Machine-learning estimates, not calculations

Formula  Functional  Remark  Work of separation [J/m²]
B2 HoHg(100)/rhombohedral Sb2Te2Se(0001) junction  estimated r2SCAN+rVV10  this method failed a lab check: work of separation  2.3